{"compound": "Ca2ZnHfS5", "space_group": "Cmc2_1, No. 36", "method": "ML-r²SCAN", "estimated band-gap deformation potential dE_g/d ln V [eV]": 3.60}
{"compound": "Hf2Ti14Ga7RhN8", "space_group": "Cmcm, No. 63", "method": "ML-r²SCAN", "ρλ [×10⁻¹⁶ Ω m²]": 22.8}
{"compound": "HfAu2Zn2", "space_group": "Cmcm, No. 63", "method": "ML-r²SCAN", "ħω_p,min [eV]": 3.27}
{"compound": "Sr2LiInO4", "space_group": "P4/mmm, No. 123", "method": "ML-r²SCAN", "electron polaron binding energy [meV]": 127}
{"compound": "Mg2Pd4As2C", "space_group": "I4/mmm, No. 139", "method": "ML-r²SCAN", "−ε′/ε″ (633 nm)": 0.26}
{"compound": "Hg2O3", "space_group": "P2_1/c, No. 14", "method": "ML-r²SCAN", "estimated band-gap deformation potential dE_g/d ln V [eV]": 0.59}
{"compound": "Pr2Ni12P7", "space_group": "P-6, No. 174", "method": "ML-r²SCAN", "R at λ = 550 nm [%]": 45.1}
{"compound": "Bi24Ga7BO48", "space_group": "Cm, No. 8", "method": "ML-r²SCAN", "estimated minimum direct band gap with spin-orbit coupling [eV]": 2.54}